Wherever a method is named below, the value is a machine-learned estimate of what it would give, not a calculation or measurement. Some random noise has been added.

With exchange and correlation described by surrogate r2SCAN, the work of separation (relaxed separated slabs minus the joined interface, per unit area, with the impurity on its preferred side) for an interface holding 2.1e14 F atoms per square centimetre between Ru(0001) and rock salt-type NbC(001) (remark: not checked against measurements) is 1.3 J/m2.
The relaxed separation energy per unit area obtained with surrogate r2SCAN for YOF(0001) (rhombohedral oxyfluoride structure) coated with RuAl(110), with 6.0 N atoms per square nanometre at the boundary (remark: not checked against measurements) is about 0.44 J/m².
The surrogate r2SCAN+rVV10 prediction for the interfacial work of separation of the Sr(111)/CuAl2-type W2B(101) junction incorporating 1.1e15 atoms/cm² of O (remark: this method has passed no lab check, and failed one on pairs that react) is 1.6 J/m².
In the surrogate r2SCAN description of the interface between Ag(111) and rutile-type OsO2(101) containing 6.1e14 atoms/cm² of Cr (remark: not checked against measurements), the relaxed adhesion energy (work per area to split the interface, minimized over which surface keeps the impurity) is about 1.3 J/m2.
Method: surrogate r2SCAN; property: separation energy per unit area (after relaxation, impurity kept on the side that minimizes the energy); structure: the Pt(111)/O-ended delafossite-type PtCoO2(0001) interface after the addition of H at a coverage of 0.57 ML (remark: not checked against measurements); value: 0.7 J/m².
For the impurity-modified work of separation for Sn(100) bonded to Ta-ended TaB2(0001) (aluminium diboride structure) with 0.30 ML of F in between (remark: this method has passed no lab check, and failed one on pairs that react), the surrogate r2SCAN+rVV10 value is about 2.33 J/m².
Entry for the interface between Al3Sc(111) and rhombohedral trifluoride-type AlF3(01-12) containing 2.8e14 F atoms per square centimetre (remark: not checked against measurements): surrogate r2SCAN relaxed adhesion energy (work per area to split the interface, minimized over which surface keeps the impurity) = about 0.81 J/m².
The predicted relaxed work of separation (impurity left on the energetically preferred surface) for the Cu(001)-on-TaSi2(0001) (C40 structure) interface carrying 10.2 atoms of P per square nanometre (remark: this method has passed no lab check, and failed one on pairs that react), using surrogate r2SCAN+rVV10, is about 2.50 J/m2.
Within the surrogate r2SCAN approximation, the relaxed separation work (lower of the values for leaving the impurity on the film or on the substrate) for a film of Au(111) on SnO2(101) (rutile structure) with 12.9 atoms/nm² of P at the interface (remark: not checked against measurements) takes the value about 0.9 J/m2.
Surrogate r2SCAN+rVV10 | Cu(001) bonded to wurtzite-type ZnO(10-10) with 8.0 Cl atoms per square nanometre in between (remark: this method failed a lab check: a work of adhesion's change between two substrates) | relaxed work of separation (impurity left on the energetically preferred surface) | 0.6 J/m2
For baddeleyite-type HfO2(111) coated with Ru(0001), with 0.44 ML of H at the boundary (remark: this method failed a lab check: a work of adhesion's change between two substrates), the work of separation after relaxation at the surrogate r2SCAN+rVV10 level of theory is 1.12 J/m².
